Estimated by a model fitted to DFT

| compound | case | theory | pairing energy (($\mathrm{As_{N}}$-$\mathrm{H_{i}}$)$^{••}$ formed from $\mathrm{As_{N}}^{•}$ + $\mathrm{H_{i}}^{•}$, energy cost of separating the pair) [eV] |
|---|---|---|---|
| AlN | arsenic substituting for nitrogen adjacent to interstitial hydrogen | ML-estimated HSE | -0.18 |